Machine-learning estimates.

Calculations on La4Pm9Dy3Si5Ni2 in Cm with ML-r2SCAN yield an imaginary dielectric function ε2 (interband only) at 1.25 eV of 27.8.
With ML-r2SCAN, we obtain for tetragonal Al1 Fe5 Ti4 in P4/mmm an imaginary dielectric function ε2 (interband only) at 1.25 eV of 14.9.
With ML-r2SCAN, we obtain for Ca7TiIn35CoRu7 in P-3m1 an imaginary dielectric function ε2 (interband only) at 1.25 eV of 34.7.
Calculations on orthorhombic Cu2 La1 Th1 in Pmn21 with ML-r2SCAN yield an imaginary dielectric function ε2 (interband only) at 1.25 eV of 41.7.
With ML-r2SCAN, we obtain for tetragonal Co1 Rh1 Zn2 in P4/mmm an imaginary dielectric function ε2 (interband only) at 1.25 eV of 28.0.
Calculations on trigonal Au2 Sc5 Ta2 in P-31c with ML-r2SCAN yield an imaginary dielectric function ε2 (interband only) at 1.25 eV of 31.9.
With ML-r²SCAN+rVV10, we obtain for tetragonal In1 La2 Pd1 Y1 in P4/mmm an imaginary dielectric function ε2 (interband only) at 1.25 eV of 28.0.
Calculations on cubic Hf3 N5 Sc2 in P213 with ML-r2SCAN yield an imaginary dielectric function ε2 (interband only) at 1.25 eV of 8.2.
With ML-r²SCAN+rVV10, we obtain for tetragonal Al3 K1 Li1 Pt3 Zn2 in P4/nmm an imaginary dielectric function ε2 (interband only) at 1.25 eV of 21.9.
Calculations on monoclinic Ni2 Pd1 Rh2 in C2/m with ML-r2SCAN yield an imaginary dielectric function ε2 (interband only) at 1.25 eV of 52.8.
Calculations on monoclinic Ca4 In5 Si2 in P2/m with ML-r2SCAN yield an imaginary dielectric function ε2 (interband only) at 1.25 eV of 23.9.
Calculations on tetragonal Al1 Pd1 Zn1 in I4/mmm with ML-r2SCAN yield an imaginary dielectric function ε2 (interband only) at 1.25 eV of 19.4.
Calculations on LaZn4Ge6 in I-42m with ML-r2SCAN yield an imaginary dielectric function ε2 (interband only) at 1.25 eV of 37.9.
With ML-r2SCAN, we obtain for rhombohedral Al6 Co2 Ir2 Mn1 Sr1 Y2 in R3m an imaginary dielectric function ε2 (interband only) at 1.25 eV of 27.2.
With ML-r2SCAN, we obtain for tetragonal Ag1 La2 in P4/mmm an imaginary dielectric function ε2 (interband only) at 1.25 eV of 31.3.
With ML-r2SCAN, we obtain for Zr2SeTe2 in R-3 an imaginary dielectric function ε2 (interband only) at 1.25 eV of 12.9.
Calculations on monoclinic Ba1 Cu1 Si2 in P21/m with ML-r2SCAN yield an imaginary dielectric function ε2 (interband only) at 1.25 eV of 14.8.
Calculations on monoclinic B2 Ir1 Ni3 in C2/m with ML-r2SCAN yield an imaginary dielectric function ε2 (interband only) at 1.25 eV of 29.7.
Calculations on Ti7Mn23Te9Rh37 in P63/mmc with ML-r2SCAN yield an imaginary dielectric function ε2 (interband only) at 1.25 eV of 33.5.
With ML-r2SCAN, we obtain for tetragonal Au3 La3 Y2 in P4/mmm an imaginary dielectric function ε2 (interband only) at 1.25 eV of 27.7.
With ML-r2SCAN, we obtain for monoclinic Bi3 Ca8 Ir2 La8 Ru3 in C2/c an imaginary dielectric function ε2 (interband only) at 1.25 eV of 20.0.
Calculations on cubic Mg5 Sb1 in Pm-3n with ML-r2SCAN yield an imaginary dielectric function ε2 (interband only) at 1.25 eV of 40.0.
With ML-r2SCAN, we obtain for Zr4Co3As16 in Fmmm an imaginary dielectric function ε2 (interband only) at 1.25 eV of 26.1.
With ML-r2SCAN, we obtain for La3RuPt2 in P4/mmm an imaginary dielectric function ε2 (interband only) at 1.25 eV of 27.6.